Estimated by a model fitted to DFT

[estimated r2SCAN+rVV10] cubic LaPd₃(111)/cubic ZnSe(110) interface (remark: this method failed a lab check: work of separation): work of separation = 1.1 J/m²
[estimated r2SCAN+rVV10] C2/m TaAs2(10-1) on P4/mmm FePt(001): work of separation = 3.6 J/m²
[estimated r2SCAN+rVV10] cubic Fe(110)/monoclinic YTaO₄(010) interface (remark: this method failed a lab check: work of separation): work of separation = 1.1 J/m²
[estimated r2SCAN+rVV10] tetragonal Ta₂B(001)/tetragonal BaSrTi₂O₆(110) [perovskite (100)] interface (remark: this method failed a lab check: work of separation): work of separation = 3.4 J/m²